Estimated by a model fitted to DFT

LaAlO3 [R-3c, no. 167], Sn interstitial migration, rhombohedral, net charge 0 by estimated r2SCAN meta-GGA => migration barrier 0.97 eV